Surrogate-model predictions

[estimated r²SCAN] HfO2 (P21/c), Cr migration by the interstitial mechanism, monoclinic, charge +1: migration barrier = 2.94 eV
[ML-predicted HSE] alpha-Al2O3 (R-3c), Be on Al's site next to interstitial F (remark: shallow levels aren't counted): (0/1-) acceptor level above the valence band = 1.93 eV
[surrogate HSE] 4H-SiC, defect pair of a F interstitial defect and a C vacancy: pair binding energy (V_C¹⁺ + F_i¹⁺ ⇌ (V_C–F_i)²⁺, energy cost of separating the pair) = 3.11 eV